# Neural-network predictions for possibly hypothetical materials (not first-principles results)

Task: estimate the ML-r²SCAN result for Re8RuOs [C2].
Answer: spectral width of the hyperbolic regime 0.000 eV

Task: estimate the ML-r2SCAN+U result for Ba2TbCuMoO7 [C2/m, No. 12] (remark: 4f moments left out).
Answer: net magnetization 0.000 μB per atom

Q: What does ML-r²SCAN give for Y2Pd3Au4 [R3m, No. 160]?
A: The E is 102 GPa.

Task: estimate the ML-r²SCAN result for BaCa4Pd5 [P4/mmm, No. 123].
Answer: reflectance (λ = 650 nm) 67.9 %

Q: What does ML-r²SCAN give for GdTa5ZnPb4O19 [P4_2/n, No. 86]?
A: The gap to the next-higher conduction band is 0.14 eV.

Q: What does ML-r²SCAN give for TaNiPt4 [Cmmm, No. 65]?
A: The interband ε2 at 2 eV is 29.2.

Q: What does ML-r²SCAN give for LaMgGe2 [I4_1/amd, No. 141]?
A: The interband ε2 at 0.75 eV is 36.3.

Task: estimate the ML-r2SCAN+rVV10 result for RbHoO2(0001) with a ZnTe(110) overlayer.
Answer: interface dipole barrier 1.97 eV

Task: estimate the ML-r2SCAN+rVV10 shifted to the HSE06 gap result for C9H3F5O2 [P-1, No. 2].
Answer: predicted optical absorption onset relative to Eg 0.069 eV

Task: estimate the ML-r²SCAN result for TlAg4S3 [P4/mmm, No. 123].
Answer: high-frequency edge of the phonon DOS 272 cm-1

Task: estimate the ML-r²SCAN result for V2O5 [C2/m].
Answer: dE_g/dP -24 meV/GPa

Q: What does ML-r2SCAN and r2SCAN+rVV10 give for Ca3CdTe4 [Cmmm, No. 65]?
A: The highest infrared-active longitudinal optical mode frequency is 218 cm-1.